La2Mg19Zn14Rh (space group P-3m1) by ML-r2SCAN -> shear modulus 37.0 GPa
Li8V2O9 (space group P-1) by ML-r2SCAN -> shear modulus 35.6 GPa
rhombohedral ZrY3Ti8 (space group R3m, #160) by ML-r2SCAN -> shear modulus 29.2 GPa
monoclinic GeAs2 (space group C2/m, #12) by ML-r2SCAN -> shear modulus 15.9 GPa
Mg3AgZn8 (space group R3m) by ML-r2SCAN -> shear modulus 40.9 GPa
hexagonal Tl2W4O13 (space group P6_3, #173) by ML-r2SCAN+U -> shear modulus 35.8 GPa
rhombohedral InAuPo2 (space group R-3m, #166) by ML-r2SCAN+rVV10 -> shear modulus 17.3 GPa
monoclinic Cu8Ca4Mn4Te15Cl (space group Cm, #8) by ML-PBEsol -> shear modulus 10.9 GPa